Surrogate-model predictions

Compound; Functional; Remark; Work of separation [J/m^2]
I4_1/amd titanium dioxide (112) with a Fm-3m iridium (111) overlayer; ML-estimated r²SCAN+rVV10; this method failed a lab check: work of separation; 1.09
Fm-3m sodium telluride (111) with a Fm-3m scandium monosulfide (100) overlayer; ML-estimated r²SCAN+rVV10; this method failed a lab check: work of separation; 0.24
Fm-3m zirconia (111) with a P-3m1 magnesium iodide (0001) overlayer; ML-estimated r²SCAN+rVV10; -; 0.26
I4/mcm W5Si3(110) on Pnma SnS(100); ML-estimated r²SCAN+rVV10; this method failed a lab check: work of separation; 1.48
Ccce AuSn4 (110) with an I4_1md niobium phosphide (001) overlayer; ML-estimated r²SCAN+rVV10; -; 3.01
Pnma PbBi2S4(001) on F-43m ZnSe(100); ML-estimated r²SCAN+rVV10; -; 0.49
F-43m gallium antimonide (100) with an Immm V3B4 (001) overlayer; ML-estimated r²SCAN+rVV10; this method failed a lab check: work of separation; 2.84
Pm-3m rubidium germanium iodide (100) with a Pm-3m nickel monoaluminide (110) overlayer; ML-estimated r²SCAN+rVV10; this method failed a lab check: work of separation; 0.51
Fm-3m Ir(110) on Pmmn RuB2(100); ML-estimated r²SCAN+rVV10; -; 4.6
P63/mcm Zr5Al3C(0001) on P63/mmc Na3P(0001); ML-estimated r²SCAN+rVV10; this method failed a lab check: work of separation; 1.66
Pm-3m AuZn(100) on P2/c InTaO4(010); ML-estimated r²SCAN+rVV10; this method failed a lab check: work of separation; 1.63
I4/mcm TlInSe2(100) on R-3m CsICl2(10-11); ML-estimated r²SCAN+rVV10; -; 0.22
P4/mcc niobium tetratelluride (110) with a P4/mmm CoPt (101) overlayer; ML-estimated r²SCAN+rVV10; -; 1.59
I41/a HfGeO4(112) on R-3m CuRhO2(10-14); ML-estimated r²SCAN+rVV10; -; 1.65
I4/mmm indium (101) with a Pnma chrome carbide (100) overlayer; ML-estimated r²SCAN+rVV10; -; 2.63
P-3m1 titanium disulfide (0001) with an Im-3m niobium (110) overlayer; ML-estimated r²SCAN+rVV10; this method failed a lab check: work of separation; 3.14